La2KPTe2 (P-3m1) (300 K) was studied in ML-r2SCAN+rVV10, where its isotope-pure lattice thermal conductivity (LTC) equals 2.86 W/(m·K).
Within ML-HSE06, TiBaN2 (P4/nmm) is found to have a high-frequency dielectric constant ε∞ of 6.80.
V_O^{0} in NbInSr2O6 (C2/m) (oxygen-rich environment) was studied in ML-r2SCAN, where its formation energy equals 5.12 eV.
Within ML-r2SCAN+rVV10, P21/c La2Si2O7(011) on F-43m YPtSb(110) (remark: this method failed a lab check) is found to have a work of separation of 1.15 J m-2.
Within ML-r2SCAN+U, BaCa2Si2Bi4O13 (R3m) is found to have a bulk modulus B0 of 74 GPa.
Within ML-r2SCAN, MoZr2AlN5 (I-4m2) is found to have an estimated VBM–CBM gap of 0.00 eV.
a-Ca-W-Al-O (cation ratio Ca:W:Al = 44:39:17) was studied in ML-r2SCAN+rVV10 (remark: a learned potential made the glass), where its formation energy per atom equals -2.85 eV/atom.
Within ML-HSE06, the Pd2MgV2O8 (010) surface (P2_1/c) (from the bulk band edges) is found to have an ionization potential (IP) of 7.73 eV.
Within ML-r2SCAN, the (210) surface of MgCl (Pnma) is found to have an E_ads(H) from r2SCAN of -0.06 eV.
the SrTiO3(100)/InPO4(011) heterointerface was studied in ML-r2SCAN+rVV10 with HSE06 band edges, where its valence band offset of SrTiO3 with respect to InPO4 equals 1.21 eV.
amorphous Ge18Sb5S64Te13 was studied in ML-HSE06 (remark: a learned potential made the glass), where its estimated Eg (without band tails) equals 2.40 eV.
Within ML-r2SCAN, La2PdPtZn (P21/m) is found to have a plasma frequency ωp of 2.98 eV.
Within ML-r2SCAN, In8ZnMg5 (I-4) is found to have a formation energy from the elements of -0.04 eV/atom.
Within ML-r2SCAN, Cu2BaP2 (I4/mmm) is found to have a plasma frequency ωp of 4.11 eV.
the Ta2Cu3Tl3S8 (201) surface (C2) was studied in ML-r2SCAN, where its surface formation energy equals 0.17 J m-2.
SrFe2P3O12 (R-3c) was studied in ML-r2SCAN+U, where its plasma frequency ωp equals 0.81 eV.
Within ML-HSE06, the AgPS2 (0001) surface (R-3) (from the bulk band edges) is found to have an ionization potential (IP) of 6.16 eV.
NbGaSr2O6 (I4/m) was studied in ML-r2SCAN+rVV10, where its formation energy from the elements equals -3.06 eV/atom.
CoSn2 on Ga2AsP(001) was studied in ML-r2SCAN, where its γ_int equals 0.75 J m-2.
Ag2HgGeS4 (Pna21) was studied in ML-r2SCAN0, where its formation energy from the elements equals -0.35 eV/atom.
a-Sc-Si-Mg-O (cation ratio Sc:Si:Mg = 60:21:19) was studied in ML-r2SCAN (remark: a learned potential made the glass), where its formation energy per atom equals -3.35 eV/atom.
Within ML-r2SCAN, Pb8Pd4Y2Dy (I-42m) (remark: 4f levels left out) is found to have an estimated VBM–CBM gap of 0.00 eV.
Cl on O's site in BaO2 (I4/mmm) was studied in an ML model of the study of a defect (r2SCAN, against HSE06's band edges) (remark: further charges may be stable), where its defect formation energy at mid-gap under the most favorable growth conditions equals 2.45 eV.
V2TiS4 (C2/m) was studied in ML-r2SCAN, where its bulk modulus B0 equals 80 GPa.